# Predictions of a model fitted to DFT for materials that may not exist (not calculations)

- amorphous Al55Zr30Pt15 oxide: ML-r²SCAN+rVV10 (remark: a learned potential made the glass) E-modulus 137 GPa
- a-Ni67Mo20Hf7In6 (at.%): ML-r2SCAN (remark: a learned potential made the glass; the modulus is about 15% above a fully relaxed glass's) E-modulus 131 GPa
- a-(Nb2O5)0.22(Na2O)0.199(SrO)0.383(HfO2)0.199: ML-r²SCAN+rVV10 (remark: a learned potential made the glass) E-modulus 62 GPa
- a-Zr58Si18B9P15 (at.%): ML-r2SCAN (remark: a learned potential made the glass; the modulus is about 15% above a fully relaxed glass's) E-modulus 134 GPa
- a-(SiO2)0.724(BaO)0.255(B2O3)0.02: ML-r²SCAN+rVV10 (remark: a learned potential made the glass) E-modulus 53 GPa
- amorphous B68Y22Ba10 oxide: ML-r²SCAN+rVV10 (remark: a learned potential made the glass) E-modulus 62 GPa
- a-Fe60Ni26Nb14 (at.%): ML-r2SCAN (remark: a learned potential made the glass; the modulus is about 15% above a fully relaxed glass's) E-modulus 141 GPa
- amorphous B63Si20Mo17 oxide: ML-r²SCAN+rVV10 (remark: a learned potential made the glass) E-modulus 36 GPa
- amorphous In52Ni28Zn11Ga9 oxide: ML-r²SCAN+rVV10 (remark: a learned potential made the glass) E-modulus 105 GPa
- a-(Al2O3)0.333(SiO2)0.36(HfO2)0.307: ML-r²SCAN+rVV10 (remark: a learned potential made the glass) E-modulus 121 GPa
- a-(SnO2)0.667(In2O3)0.19(GeO2)0.143: ML-r²SCAN+rVV10 (remark: a learned potential made the glass) E-modulus 116 GPa
- a-(Al2O3)0.199(HfO2)0.359(TeO2)0.359(Nb2O5)0.083: ML-r²SCAN+rVV10 (remark: a learned potential made the glass) E-modulus 94 GPa
- a-(WO3)0.98(P2O5)0.02: ML-r²SCAN+rVV10 (remark: a learned potential made the glass) E-modulus 39 GPa
- amorphous La59Ta23Ti18 oxide: ML-r²SCAN+rVV10 (remark: a learned potential made the glass) E-modulus 88 GPa
- a-C66O34 (at.%, ρ = 2.910 g/cm³): ML-r²SCAN+rVV10 (remark: a learned potential made the glass) E-modulus 417 GPa
- a-Nb0.68Na0.32O1.671N0.126: ML-r²SCAN+rVV10 (remark: a learned potential made the glass) E-modulus 61 GPa
- a-Zr69N31 (at.%): ML-r2SCAN (remark: a learned potential made the glass; the modulus is about 15% above a fully relaxed glass's) E-modulus 143 GPa
- a-Ni55Fe24Sr21 (at.%): ML-r2SCAN (remark: a learned potential made the glass; the modulus is about 15% above a fully relaxed glass's) E-modulus 59 GPa
- a-(Ta2O5)0.398(TiO2)0.361(K2O)0.105(SiO2)0.135: ML-r²SCAN+rVV10 (remark: a learned potential made the glass) E-modulus 78 GPa
- a-(ZrO2)0.795(Y2O3)0.205: ML-r²SCAN+rVV10 (remark: a learned potential made the glass) E-modulus 132 GPa
- amorphous Co54Zr46 oxide: ML-r²SCAN+rVV10 (remark: a learned potential made the glass) E-modulus 121 GPa
- amorphous Lu41Nb23Zr18W18 oxide: ML-r²SCAN+rVV10 (remark: a learned potential made the glass) E-modulus 88 GPa
- a-(SnO2)0.522(In2O3)0.242(ZrO2)0.199(GeO2)0.037: ML-r²SCAN+rVV10 (remark: a learned potential made the glass) E-modulus 119 GPa
- a-(Y2O3)0.575(ZrO2)0.252(SiO2)0.173: ML-r²SCAN+rVV10 (remark: a learned potential made the glass) E-modulus 115 GPa
- a-(HfO2)0.755(TiO2)0.224(Sc2O3)0.02: ML-r²SCAN+rVV10 (remark: a learned potential made the glass) E-modulus 145 GPa
- a-(ZrO2)0.601(La2O3)0.203(Al2O3)0.196: ML-r²SCAN+rVV10 (remark: a learned potential made the glass) E-modulus 114 GPa
- a-Ag12Ge12Te28Se48 (at.%): ML-r²SCAN+rVV10 (remark: a learned potential made the glass) E-modulus 23 GPa
- a-Si0.58Al0.33Sr0.09O1.023N0.481: ML-r²SCAN+rVV10 (remark: a learned potential made the glass) E-modulus 128 GPa
- a-(SiO2)0.964(Na2O)0.036: ML-r²SCAN+rVV10 (remark: a learned potential made the glass) E-modulus 67 GPa
- a-(BaO)0.47(TiO2)0.437(Nb2O5)0.093: ML-r²SCAN+rVV10 (remark: a learned potential made the glass) E-modulus 59 GPa
- a-Ti65Ta11B24 (at.%): ML-r2SCAN (remark: a learned potential made the glass; the modulus is about 15% above a fully relaxed glass's) E-modulus 141 GPa
- amorphous Al61Zr28Si11 oxynitride with 22% N: ML-r²SCAN+rVV10 (remark: a learned potential made the glass) E-modulus 152 GPa